The numbers that follow are not calculations or measurements: all are machine-learned estimates of what the specified method would give. Some random noise has been added.

The value we adopt for the ML-predicted DFT-HSE06 E_b for neutral defects (positive = bound) of Sb on Ge's site next to interstitial Ag in zinc-blende SiGe (F-43m, an ordered alloy) is 0.0 eV.
We report the ML-predicted DFT-HSE06 complex binding energy (energy released on pairing) for neutral pair from neutral constituents for a Cl interstitial paired with a C interstitial (Cl_{i}–C_{i}) in diamond cubic Si as 1.0 eV.
With the ML-predicted DFT-HSE06 functional, the incremental binding energy (separate cluster and interstitial minus the combined complex, all neutral) for an interstitial N atom bound to a cluster of three Te substituted next to a vacancy in diamond cubic silicon (Fd-3m) works out to 1.75 eV.
Density functional theory with ML-predicted DFT-r2SCAN puts the dopant segregation energy (best interface site relative to the semiconductor interior, negative if the interface is preferred) for one Ga atom in place of a host Si atom at the SiGe (001) face beneath a layer of RhSi (remark: an idealized interface) at about -0.49 eV.
We consider the silver-platinum pair (Ag_Ge–Pt_i) in zinc-blende SiGe (F-43m, ordered mixed crystal), for which the ML-predicted DFT-HSE06 Eb (> 0 is attractive) for neutral pair from neutral constituents is 1.41 eV.
What does ML-predicted DFT-HSE06 give for the association energy (> 0 is attractive) for neutral pair from neutral constituents of the (Taᵢ + Cuᵢ) complex in hafnon (hafnium orthosilicate)? -0.41 eV.
